Properties predicted by machine learning for real and hypothetical materials

According to ML-r²SCAN, Li2Ba2B10O17(OH)2 (space group C2) (at a temperature of 300 K) has an isotopically pure lattice thermal conductivity of 3.08 W/(m K).

According to ML-r²SCAN+rVV10, AgAlSiSe4 (space group I-4) (at a temperature of 300 K) has an isotopically pure lattice thermal conductivity of 2.11 W/(m K).

At the ML-r²SCAN+rVV10 level, Cs3Ta2S11 (space group P21/c) (temperature: 300) shows a mean lattice thermal conductivity with one isotope of each element at 300 K by the Boltzmann equation in r2SCAN of 0.45 W/(m K).

At the ML-r²SCAN level, niobium oxyphosphate (space group P3m1) shows a mean lattice thermal conductivity with one isotope of each element at 300 K by the Boltzmann equation in r2SCAN of 4.5 W/(m K).

According to ML-r²SCAN, LiFeSnO4 (space group Imma) has a mean lattice thermal conductivity with one isotope of each element at 300 K by the Boltzmann equation in r2SCAN of 12.2 W/(m K).

At the ML-r²SCAN level, BaSiTeO5 (space group C2/c) (at a temperature of 300 K) shows an isotopically pure lattice thermal conductivity of 2.39 W/(m K).

At the ML-r²SCAN level, Lu3LaO6 (space group R3) (temperature: 300) shows a mean lattice thermal conductivity with one isotope of each element at 300 K by the Boltzmann equation in r2SCAN of 7.4 W/(m K).

At the ML-r²SCAN+rVV10 level, Al2Ga6Sn2AsSb9 (space group C2) shows a mean lattice thermal conductivity with one isotope of each element at 300 K by the Boltzmann equation in r2SCAN of 17.7 W/(m K).

At the ML-r²SCAN level, Sc2MoO6 (space group P42/mnm) (temperature: 300) shows a mean lattice thermal conductivity with one isotope of each element at 300 K by the Boltzmann equation in r2SCAN of 6.8 W/(m K).

At the ML-r²SCAN level, Sr2Zn3In7Ge4N13 (space group P1) (at 300 K) shows an isotopically pure lattice thermal conductivity of 4.8 W/(m K).

According to ML-r²SCAN+U+rVV10, La8Mo7O24 (space group P-1) (at a temperature of 300 K) has an isotopically pure lattice thermal conductivity of 3.8 W/(m K).

According to ML-r²SCAN+D4, Th13O14Te12 (space group I4/mmm) has a mean lattice thermal conductivity with one isotope of each element at 300 K by the Boltzmann equation in r2SCAN of 4.6 W/(m K).

At the ML-r²SCAN level, TlCoOS (space group P63mc) (at a temperature of 300 K) shows an isotopically pure lattice thermal conductivity of 2.95 W/(m K).

According to ML-r²SCAN+rVV10, B2S2O9 (space group C2) has a mean lattice thermal conductivity with one isotope of each element at 300 K by the Boltzmann equation in r2SCAN of 13.5 W/(m K).

At the ML-r²SCAN+rVV10 level, AgIn3Sb2Se2 (space group P-4m2) shows a mean lattice thermal conductivity with one isotope of each element at 300 K by the Boltzmann equation in r2SCAN of 1.67 W/(m K).

According to ML-r²SCAN, Sr2HfZrN4 (space group P4mm) (at a temperature of 300 K) has an isotopically pure lattice thermal conductivity of 5.3 W/(m K).

At the ML-r²SCAN+rVV10 level, BaSn2S3 (space group C2/c) shows a mean lattice thermal conductivity with one isotope of each element at 300 K by the Boltzmann equation in r2SCAN of 0.89 W/(m K).

According to ML-r²SCAN, Ba3Al3AuO8 (space group Immm) (at a temperature of 300 K) has an isotopically pure lattice thermal conductivity of 2.21 W/(m K).

According to ML-r²SCAN+rVV10, AuSbS2 (space group P-1) (at a temperature of 300 K) has an isotopically pure lattice thermal conductivity of 1.28 W/(m K).

At the ML-r²SCAN level, PrO(NO3) (space group Pcca) (at a temperature of 300 K) shows an isotopically pure lattice thermal conductivity of 2.11 W/(m K).

At the ML-r²SCAN+rVV10 level, RbHfCu3S4 (space group Fdd2) (at 300 K) shows an isotopically pure lattice thermal conductivity of 0.68 W/(m K).

According to ML-r²SCAN+U, lanthanum(III) molybdate (space group C2/c) (at a temperature of 300 K) has an isotopically pure lattice thermal conductivity of 1.39 W/(m K).

According to ML-r²SCAN, ErBi2O4Br (space group P4/mmm) (at a temperature of 300 K) has an isotopically pure lattice thermal conductivity of 6.8 W/(m K).

According to ML-r²SCAN+rVV10, zirconium tungstate (space group C2/c) has a mean lattice thermal conductivity with one isotope of each element at 300 K by the Boltzmann equation in r2SCAN of 3.8 W/(m K).

At the ML-r²SCAN level, Mg9Ti3Cd2O17 (space group Cc) (at a temperature of 300 K) shows an isotopically pure lattice thermal conductivity of 5.0 W/(m K).

At the ML-r²SCAN+U level, Lu2TiO5 (space group Pnma) (at a temperature of 300 K) shows an isotopically pure lattice thermal conductivity of 7.4 W/(m K).

At the ML-r²SCAN level, titanium disulfide (space group I23) (at a temperature of 300 K) shows an isotopically pure lattice thermal conductivity of 5.2 W/(m K).

According to ML-r²SCAN, Li2ZnBe3B2O8 (space group P-4) (temperature: 300) has a mean lattice thermal conductivity with one isotope of each element at 300 K by the Boltzmann equation in r2SCAN of 29.7 W/(m K).

According to ML-r²SCAN, KInO2 (space group P63/mmc) has a mean lattice thermal conductivity with one isotope of each element at 300 K by the Boltzmann equation in r2SCAN of 9.5 W/(m K).

At the ML-r²SCAN level, K2NiV2O4(PO4)2 (space group P21/c) (at 300 K) shows an isotopically pure lattice thermal conductivity of 1.41 W/(m K).

According to ML-r²SCAN+rVV10, Lu2SeSO4 (space group Pc) (temperature: 300) has a mean lattice thermal conductivity with one isotope of each element at 300 K by the Boltzmann equation in r2SCAN of 2.89 W/(m K).

At the ML-r²SCAN+rVV10 level, Na2BeSiS4 (space group I-4) (at a temperature of 300 K) shows an isotopically pure lattice thermal conductivity of 1.85 W/(m K).